formula & functional & remark & electron barrier [eV] \\
\hline
VPd2 on GaN(10-10) & ML-r2SCAN with HSE06 band edges & this method failed a lab check & 0.87 \\
TaIr3 contact to ZnS (001) & ML-r2SCAN with HSE06 band edges & this method failed a lab check & 1.16 \\
TaPd3 contact to InGaAs2 (001) & ML-r2SCAN with HSE06 band edges & this method failed a lab check & 0.02 \\
ErH2 contact to GaAs (100) & ML-r2SCAN with HSE06 band edges & this method failed a lab check; 4f levels left out & 0.29 \\
ErPt3 on Si(110), with segregated As & ML-r2SCAN with HSE06 band edges & this method failed a lab check; 4f levels left out & 0.50 \\
YB12 contact to InAlAs2 (001) & ML-r2SCAN with HSE06 band edges & this method failed a lab check & 0.42 \\
YGa6 on InAs(001) & ML-r2SCAN with HSE06 band edges & this method failed a lab check & -0.58 \\
NbSn2 contact to O-terminated diamond (110) & ML-r2SCAN with HSE06 band edges & this method failed a lab check & 3.74 \\
AuGa2 contact to SiGe (100) & ML-r2SCAN with HSE06 band edges & this method failed a lab check & 0.83 \\
ZrIr3 contact to H-terminated diamond (110) & ML-r2SCAN with HSE06 band edges & this method failed a lab check & 4.72 \\
VNi2Ga on Si(110), with segregated As & ML-r2SCAN with HSE06 band edges & this method failed a lab check & 0.31 \\
CaPb3 contact to β-Ga2O3 (100) & ML-r2SCAN with HSE06 band edges & this method failed a lab check & 0.26 \\